Machine-learning estimates, not calculations

monoclinic HfO2 [P21/c], B on Hf's site next to Cd on Hf's site; ML-HSE06 hybrid DFT; E_bind ((B_Hf-Cd_Hf)× from B_Hf× + Cd_Hf×, positive means attraction) 1.32 eV
anatase (TiO2), C substitutional on O next to a Li substitutional on Ti; ML-HSE06 hybrid DFT; E_bind ((C_O-Li_Ti)′′ from C_O• + Li_Ti′′′, positive means attraction) 0.69 eV
corundum (Al2O3), Si substitutional on Al next to N at an interstitial site; ML-HSE06 hybrid DFT; E_bind ((Si_Al-N_i)•••• from Si_Al• + N_i•••, positive means attraction) -0.84 eV
CaF2 (calcium fluoride) [Fm-3m], Ba substitutional on Ca next to K at an interstitial site; surrogate HSE06 hybrid DFT; E_bind ((Ba_Ca-K_i)• from Ba_Ca× + K_i•, positive means attraction) 0.13 eV
cubic diamond (C), Cl substitutional next to a Si substitutional; ML-estimated HSE06 hybrid DFT; E_bind (neutral pair from neutral constituents, positive means attraction) 0.44 eV
ordered Hf0.5Zr0.5O2 [Pc], Re substitutional on Zr next to Na at an interstitial site, ordered alloy phase; ML-estimated HSE06 hybrid DFT; E_bind (neutral pair from neutral constituents, positive means attraction) 1.23 eV
Cu2O (copper oxide) [Pn-3m], Li substitutional on Cu next to Li at an interstitial site; surrogate HSE06 hybrid DFT; E_bind (Fermi level in the middle of the gap, positive means attraction) 0.29 eV
sinoite (Si2N2O), Be substitutional on Si next to a N-on-O antisite; ML-predicted HSE06 hybrid DFT; E_bind (Fermi level at the conduction band minimum, positive means attraction) -2.02 eV
rutile SnO2, Ge substitutional on Sn next to H at an interstitial site; ML-HSE06 hybrid DFT; E_bind (neutral pair from neutral constituents, positive means attraction) 0.21 eV
wurtzite GaN [P63mc], F on N's site next to interstitial Li; ML-estimated HSE06 hybrid DFT; E_bind ((F_N-Li_i)• from F_N× + Li_i•, positive means attraction) 0.44 eV
monoclinic ZrO2, Mg substitutional on Zr next to a P substitutional on O; ML-HSE06 hybrid DFT; E_bind (neutral pair from neutral constituents, positive means attraction) 4.28 eV
2H-WSe2, Ge substitutional on W next to a Si substitutional on W; ML-estimated HSE06 hybrid DFT; E_bind (Fermi level at the conduction band minimum, positive means attraction) -1.29 eV
4H-SiC [P6_3mc], Cl substitutional on C next to Cl at an interstitial site; surrogate HSE06 hybrid DFT; E_bind ((Cl_C-Cl_i)× from Cl_C• + Cl_i′, positive means attraction) 1.74 eV
h-BN [P6_3/mmc], Y substitutional on B next to a N monovacancy; ML-HSE06 hybrid DFT; E_bind ((Y_B-V_N)× from Y_B× + V_N×, positive means attraction) 3.96 eV
zircon (ZrSiO4), B substitutional on Zr next to a Re substitutional on Zr; estimated HSE06 hybrid DFT; E_bind ((B_Zr-Re_Zr)′′′′ from B_Zr′′ + Re_Zr′′, positive means attraction) -0.2 eV
hexagonal La2O3 [P-3m1], Al substitutional on La next to a Mo substitutional on La; ML-estimated HSE06 hybrid DFT; E_bind ((Al_La-Mo_La)••• from Al_La× + Mo_La•••, positive means attraction) 0.52 eV
diamond cubic Si [Fd-3m], Be at an interstitial site next to F at an interstitial site; estimated HSE06 hybrid DFT; E_bind (Fermi level in the middle of the gap, positive means attraction) 1.23 eV
beta-Si3N4, Sr substitutional on Si next to a Ta substitutional on Si; surrogate HSE06 hybrid DFT; E_bind ((Sr_Si-Ta_Si)× from Sr_Si′ + Ta_Si•, positive means attraction) 1.13 eV
zinc-blende GaP [F-43m], Na substitutional on Ga next to Fe at an interstitial site; estimated HSE06 hybrid DFT; E_bind ((Na_Ga-Fe_i)• from Na_Ga× + Fe_i•, positive means attraction) 0.84 eV
alpha-SnO, La substitutional on Sn next to a Si substitutional on Sn; ML-estimated HSE06 hybrid DFT; E_bind (neutral pair from neutral constituents, positive means attraction) 0.3 eV
periclase (MgO), Fe substitutional on Mg next to a Mn substitutional on Mg; ML-estimated HSE06 hybrid DFT; E_bind (neutral pair from neutral constituents, positive means attraction) 0.26 eV
alpha-Ge, B substitutional next to an I substitutional; estimated HSE06 hybrid DFT; E_bind (Fermi level at the valence band maximum, positive means attraction) 0.75 eV
bixbyite In2O3, Mo substitutional on In next to Na at an interstitial site; estimated HSE06 hybrid DFT; E_bind ((Mo_In-Na_i)•• from Mo_In• + Na_i•, positive means attraction) -0.32 eV
monoclinic Ga2O3, Be substitutional on Ga next to a Sc substitutional on Ga; surrogate HSE06 hybrid DFT; E_bind ((Be_Ga-Sc_Ga)′ from Be_Ga′ + Sc_Ga×, positive means attraction) 0.11 eV